Rough figures, taken from calculations and perturbed at random

When S_int [-2] in Sc2O3 (space group Ia-3) (bixbyite) is calculated with approximate r2SCAN (remark: In r2SCAN a form with the displaced host atom further from the guest, or the host further rearranged, lies up to 1.1 eV below the lowest compact form), the kinetic barrier to long-range diffusion (in all three dimensions) is 1.76 eV.
We ran approximate r2SCAN on interstitial Ge atoms in charge state +4 in ZnO (space group P63mc) (wurtzite) (remark: In r2SCAN a form with the displaced host atom further from the guest, or the host further rearranged, lies up to 0.5 eV below the lowest compact form) and found that its migration energy (within the (0 0 1) plane) is 2.04 eV.
When interstitially diffusing Ar in charge state 0 in AlN (space group P63mc) (wurtzite) is calculated with approximate r2SCAN (remark: r2SCAN's barrier changed by +0.46 eV from the smaller supercell to the larger, so it may not be converged in the cell's size), the migration enthalpy (within the (0 0 1) plane) is 1.58 eV.
We ran approximate r2SCAN on the -1 state of Cl in interstitial configuration in zircon, ZrSiO4 (remark: In r2SCAN a form with the displaced host atom further from the guest, or the host further rearranged, lies up to 0.5 eV below the lowest compact form) and found that its migration barrier (along [0 0 1]) is 0.35 eV.
We ran approximate HSE06 on Fe migration by the interstitial mechanism in ZrO2 (space group P21/c) (monoclinic, charge 0, unpaired electrons: 2) and found that its diffusion barrier (within the (1 0 0) plane) is 1.92 eV.
When W(Ni) diffusing via V(Ni) in fcc Ni is calculated with approximate r2SCAN, the migration enthalpy (in all three dimensions) is 1.37 eV.
We ran approximate HSE06 on Ti migration by the interstitial mechanism in LaAlO3 (space group R-3c) (rhombohedral, charge +4) (remark: In r2SCAN a form with the displaced host atom further from the guest, or the host further rearranged, lies up to 0.3 eV below the lowest compact form) and found that its activation energy for migration (in all three dimensions) is 2.38 eV.
We ran approximate HSE06 on the interstitial As atom in the -1 charge state in YOF (rhombohedral) (remark: The lowest form's or the saddle's largest moves, in the smaller cell and then in HSE06, add up to over 0.8 Å, so HSE06's value is less sure) and found that its migration enthalpy (in all three dimensions) is 0.42 eV.
We ran approximate r2SCAN on vacancy-mediated Ga_Ru (V_Ru partner) in Ru (hcp) and found that its migration enthalpy (in all three dimensions) is 1.85 eV.
We ran approximate r2SCAN on interstitial S diffusion in La2O3 (space group P-3m1) (hexagonal, charge -2) (remark: In r2SCAN a form with the displaced host atom further from the guest, or the host further rearranged, lies up to 1.2 eV below the lowest compact form; The lowest form's or the saddle's largest moves, in the smaller cell and then in HSE06, add up to over 0.8 Å, so HSE06's value is less sure) and found that its migration barrier (within the (0 0 1) plane) is 1.15 eV.
When Pt_i [+2] in anatase TiO2 is calculated with approximate HSE06, the energy barrier for diffusion (excluding formation) (in all three dimensions) is 2.19 eV.
When the 0 state of mobile interstitial Ge in BAs (zinc-blende) is calculated with approximate HSE06, the long-range migration barrier (in all three dimensions) is 1.9 eV.